A fitted model's guesses for possibly hypothetical materials (not first-principles results):

ML-r2SCAN+rVV10 predicts that trigonal Bi$_9$SbPt$_2$ (P3m1) has an ω$_p$,max of 3.21 eV.
ML-r²SCAN gives Sr5VCu6As3Rh7 (P-4m2) an ω$_p$,max of 3.22 eV.
ML-r²SCAN predicts that tetragonal In$_9$Sr$_3$Ge$_2$ (I4$_1$/a) has an ω$_p$,max of 3.92 eV.
ML-r²SCAN gives orthorhombic Fe$_{16}$VTi$_7$P$_8$C$_8$ (Cmcm) an ω$_p$,max of 1.77 eV.
ML-r²SCAN predicts that tetragonal Ir$_{17}$Fe$_2$AlZr$_2$ (P4/mmm) has an ω$_p$,max of 4.13 eV.
ML-r²SCAN predicts that Pt5AuZn2 (Pbam) has an ω$_p$,max of 4.87 eV.
ML-r²SCAN predicts that monoclinic PtZr$_2$Ge$_2$ (C2/m) has an ω$_p$,max of 2.88 eV.
ML-r²SCAN gives FePd2Pt6 (P42/mnm) an ω$_p$,max of 5.43 eV.
ML-r²SCAN predicts that monoclinic RhNi$_2$FeMn$_5$Ca$_6$ (P2$_1$/c) has an ω$_p$,max of 1.98 eV.
ML-r²SCAN gives tetragonal GaAu$_2$Ni (P4mm) an ω$_p$,max of 6.93 eV.
ML-r²SCAN predicts that tetragonal VGd$_2$Ge$_2$ (P$\bar{4}$m2) has an ω$_p$,max of 2.07 eV.
ML-r2SCAN+rVV10 gives monoclinic Ca$_6$SeTe (C2/m) an ω$_p$,max of 2.61 eV.
ML-r2SCAN+rVV10 gives tetragonal Ag$_4$Sr$_2$GeSb$_3$ (P$\bar{4}$m2) an ω$_p$,max of 3.72 eV.
ML-r²SCAN gives monoclinic Ag$_2$Mn$_5$Mg$_5$Se$_{12}$ (C2/m) an ω$_p$,max of 1.99 eV.
ML-r²SCAN gives monoclinic Nb$_5$ScC$_6$ (C2/m) an ω$_p$,max of 5.66 eV.
ML-r²SCAN gives ZrPd4Zn5 (P4/mmm) an ω$_p$,max of 5.36 eV.
ML-r2SCAN+rVV10 predicts that tetragonal Bi$_{18}$Y$_6$Ca$_3$As$_2$ (P4/mmm) has an ω$_p$,max of 5.46 eV.
ML-r²SCAN predicts that TiPd5Cu6 (Immm) has an ω$_p$,max of 4.40 eV.
ML-r²SCAN predicts that YPt2Sb2 (I4/mmm) has an ω$_p$,max of 4.62 eV.
ML-r²SCAN predicts that tetragonal Pd$_6$BiIn$_7$Ca$_3$Sr (P$\bar{4}$2m) has an ω$_p$,max of 4.51 eV.
ML-r²SCAN predicts that monoclinic Sn$_3$GaRh$_2$Ba$_2$ (Cm) has an ω$_p$,max of 4.33 eV.
ML-r2SCAN+rVV10 predicts that tetragonal ZnLuAs$_2$ (I4/mmm) has an ω$_p$,max of 6.46 eV.
ML-r²SCAN gives Sr4Al3 (P1) an ω$_p$,max of 1.85 eV.
ML-r²SCAN gives Co3Sn2 (P-6m2) an ω$_p$,max of 3.56 eV.